{"formula": "Ga2 P2 Sr1", "sg": "P2/m, No. 10", "case": "v_Sr, defect formation energy minimized over growth conditions", "xc": "ML-r2SCAN with HSE06 band edges", "remark": "further charges may be stable", "formation energy with Fermi level in mid gap [eV]": 0.38}